Learned estimates of DFT results for possibly hypothetical materials

Task: estimate the ML-r2SCAN+rVV10, quasi-harmonic to first order result for SrSn2Bi2 (#7).
Answer: mean linear thermal expansion coefficient at room temperature from r2SCAN 16.0 ppm/°C

Q: What does ML-DFT-r2SCAN give for SnTa2O6 (C2/c)?
A: The average linear thermal expansion coefficient at room temperature is 4.7 ppm/°C.